Estimates from a network trained on simulations for real and hypothetical materials (not first-principles results).

MoRh2B4 (Immm) was studied in ML-r2SCAN meta-GGA, where its imaginary relative permittivity (2nk) at 633 nm equals 24.9.
Within ML-r2SCAN meta-GGA, Sr3InPd8Pt4 (C2/m) is found to have an imaginary relative permittivity (2nk) at 633 nm of 20.5.
Within ML-r2SCAN meta-GGA, LaAl<sub>4</sub>Fe<sub>8</sub>Ag<sub>2</sub> (#191) is found to have an imaginary relative permittivity (2nk) at 633 nm of 17.7.
TaRu<sub>2</sub> (#227) was studied in ML-r2SCAN meta-GGA, where its imaginary relative permittivity (2nk) at 633 nm equals 39.8.
Mg<sub>3</sub>Ag<sub>4</sub>Ga<sub>2</sub> (#12) was studied in ML-r2SCAN meta-GGA, where its imaginary relative permittivity (2nk) at 633 nm equals 22.8.
Ba<sub>8</sub>TaAl<sub>7</sub>Ge<sub>8</sub>C<sub>4</sub> (#44) was studied in ML-r2SCAN meta-GGA, where its imaginary relative permittivity (2nk) at 633 nm equals 13.9.
Within ML-r2SCAN meta-GGA, Y<sub>2</sub>PdRh<sub>2</sub> (#12) is found to have an imaginary relative permittivity (2nk) at 633 nm of 22.1.
Ti<sub>8</sub>PtAu<sub>3</sub> (#123) was studied in ML-r2SCAN meta-GGA, where its imaginary relative permittivity (2nk) at 633 nm equals 30.3.
ZrTi<sub>2</sub>Ru (#136) was studied in ML-r2SCAN meta-GGA, where its imaginary relative permittivity (2nk) at 633 nm equals 27.8.
CuRhSe4 (C2/m) was studied in ML-r2SCAN meta-GGA, where its imaginary relative permittivity (2nk) at 633 nm equals 25.7.
Within ML-r2SCAN meta-GGA, Ni<sub>4</sub>ScTa<sub>3</sub>O<sub>12</sub> (#229) is found to have an imaginary relative permittivity (2nk) at 633 nm of 1.4.
Within ML-r2SCAN meta-GGA, HfMnAu<sub>4</sub> (#12) is found to have an imaginary relative permittivity (2nk) at 633 nm of 16.9.
Hf<sub>4</sub>MnCo<sub>3</sub> (#47) was studied in ML-r2SCAN meta-GGA, where its imaginary relative permittivity (2nk) at 633 nm equals 17.2.
Within ML-r2SCAN meta-GGA, MgAlCr<sub>4</sub>AgWC<sub>4</sub> (#2) is found to have an imaginary relative permittivity (2nk) at 633 nm of 19.5.
LaAg<sub>3</sub>Al<sub>2</sub> (#191) was studied in ML-r2SCAN meta-GGA, where its imaginary relative permittivity (2nk) at 633 nm equals 15.5.
Within ML-r2SCAN meta-GGA, Au3Sn2As (C2/c) is found to have an imaginary relative permittivity (2nk) at 633 nm of 22.8.
PdSn<sub>4</sub> (#152) was studied in ML-r2SCAN meta-GGA, where its imaginary relative permittivity (2nk) at 633 nm equals 35.6.
Within ML-r2SCAN meta-GGA, MnCoPt (#194) is found to have an imaginary relative permittivity (2nk) at 633 nm of 26.0.
HfHg<sub>5</sub> (#191) was studied in ML-r2SCAN meta-GGA, where its imaginary relative permittivity (2nk) at 633 nm equals 24.2.
Within ML-r2SCAN meta-GGA, Zn2HfAl9 (P4/mmm) is found to have an imaginary relative permittivity (2nk) at 633 nm of 36.6.
Al<sub>2</sub>SiSn<sub>7</sub>Au<sub>4</sub> (#166) was studied in ML-r2SCAN meta-GGA, where its imaginary relative permittivity (2nk) at 633 nm equals 27.5.
Fe2GaSe4 (Fd-3m) was studied in ML-r2SCAN meta-GGA, where its imaginary relative permittivity (2nk) at 633 nm equals 7.9.
Y<sub>2</sub>ZnFe<sub>4</sub>Ge<sub>3</sub> (#115) was studied in ML-r2SCAN meta-GGA, where its imaginary relative permittivity (2nk) at 633 nm equals 16.5.
Within ML-r2SCAN meta-GGA, V<sub>2</sub>Rh<sub>5</sub>Cu (#38) is found to have an imaginary relative permittivity (2nk) at 633 nm of 53.0.
SrAgGa<sub>2</sub> (#63) was studied in ML-r2SCAN meta-GGA, where its imaginary relative permittivity (2nk) at 633 nm equals 17.0.
Ca<sub>2</sub>Au<sub>6</sub>Zn<sub>3</sub> (#166) was studied in ML-r2SCAN meta-GGA, where its imaginary relative permittivity (2nk) at 633 nm equals 13.7.
Ti<sub>4</sub>InBi (#65) was studied in ML-r2SCAN meta-GGA, where its imaginary relative permittivity (2nk) at 633 nm equals 22.2.
Nb<sub>4</sub>Ni<sub>2</sub>IrPt (#148) was studied in ML-r2SCAN meta-GGA, where its imaginary relative permittivity (2nk) at 633 nm equals 30.4.
Within ML-r2SCAN meta-GGA, La6Mn2Cu10Sn5Te5 (Immm) is found to have an imaginary relative permittivity (2nk) at 633 nm of 16.7.
Within ML-r2SCAN meta-GGA, Y3Se4 (Cmmm) is found to have an imaginary relative permittivity (2nk) at 633 nm of 0.1.
Y<sub>2</sub>V<sub>2</sub>Mo<sub>5</sub>W<sub>7</sub> (#97) was studied in ML-r2SCAN meta-GGA, where its imaginary relative permittivity (2nk) at 633 nm equals 28.9.
Within ML-r2SCAN meta-GGA, Sc<sub>4</sub>Ni<sub>2</sub>In<sub>5</sub> (#10) is found to have an imaginary relative permittivity (2nk) at 633 nm of 17.0.